ML estimates for real and hypothetical materials (not first-principles results).

ML-r²SCAN+rVV10 run on MgWO4 (110) with a ZnAl2O4 (110) overlayer, coincidence cell 3 (remark: this method failed a lab check) finished: interfacial work of separation = 1.72 J/m^2
ML-r2SCAN meta-GGA run on VB on top of In2AsP (001) finished: interfacial energy per unit area (γ_int) = 1.75 J/m^2
ML-DD-RSH-CAM run on magnesium vanadium bromide Mg2VBr6 in C2/m, Se substituting for Br (remark: further charges may be stable) finished: ε(-/0) − E_v = 2.76 eV
ML-r²SCAN+rVV10 run on yttrium scandium sulfide Y3Sc2S7 in Cm (remark: without LO-TO splitting) finished: top zone-centre optical mode = 364 cm^-1
ML-HSE06 hybrid DFT run on glassy Se38Ge26Si20S16 (remark: a learned potential made the glass) finished: estimated band gap excluding tail states = 2.25 eV
ML-r2SCAN meta-GGA run on Cu in Fm-3m, dilute In solute finished: enthalpy of solution from the pure element = 0.38 eV
ML-r2SCAN meta-GGA run on crystalline Os3ZrN4/a-HfO2 interface, interfacial oxygen 4.5 nm⁻² (remark: a learned potential made the glass) finished: unrelaxed work of separation = 3.95 J/m^2
ML-r²SCAN+rVV10 run on BiO6ScTe in P-31c finished: m_e* = 0.58 m_0
ML-r²SCAN+rVV10 run on glassy Si0.74Ca0.26O0.08N1.1 (remark: a learned potential made the glass) finished: tensile modulus = 175 GPa
ML-r²SCAN+rVV10 run on SiO2 (001) [I-42d] with a Mg (0001) overlayer (remark: this method failed a lab check) finished: interfacial work of separation = 1.85 J/m^2
ML-HSE06+SOC run on In0.875Al0.125As0.25P0.75/Zn0.625Cd0.375Se, strained to ZnSe (001) (remark: this method failed a lab check) finished: CBM of Zn0.625Cd0.375Se relative to In0.875Al0.125As0.25P0.75 = -0.10 eV
ML-r2SCAN meta-GGA run on bismuth silver palladium oxide BiAg3PdO4 in P-1 finished: formation energy per atom = -0.54 eV atom⁻¹
ML-r²SCAN with hybrid band edges run on amorphous Nb0.8Sc0.2O2.3 on 3C-SiC (remark: a learned potential made the glass; this method failed a lab check) finished: electron tunneling barrier = 0.92 eV
an ML model of a dielectric-dependent hybrid+SOC run on β-Al0.75Ga1.25O3/β-Al0.5In0.5GaO3, strained to β-AlGaO3 (010) (remark: this method failed a lab check) finished: VBM of β-Al0.75Ga1.25O3 relative to β-Al0.5In0.5GaO3 = -0.28 eV
ML-r²SCAN+rVV10 run on InMg7MoSb16Sn7 in P1 finished: formation energy per atom = -0.10 eV atom⁻¹
ML-r2SCAN meta-GGA run on SrLa2Te4 in I-42d finished: electronic part of the relative permittivity (ε_el) = 9.2